Estimated by a model fitted to DFT

Q: What does estimated HSE06 give for one O atom in an interstitial position adjacent to a single Sn atom replacing Al in corundum (Al2O3) (remark: shallow levels aren't counted)?
A: The thermodynamic +2/+1 level above the valence band is 0.89 eV.

Task: estimate the ML-HSE06 result for W substituting for Hf paired with an extra, interstitial Fe atom in monoclinic HfO2.
Answer: binding energy (positive if they attract) (W_Hf(+2) + Fe_i(+1) → W_Hf–Fe_i(+3)) -0.24 eV

Q: What does ML-estimated HSE06 give for Ge on the C site beside substitutional Be on the C sublattice in 4H-SiC?
A: The binding energy (positive if they attract) (Be_C(+1) + Ge_C(+1) → Be_C–Ge_C(+2)) is 1.2 eV.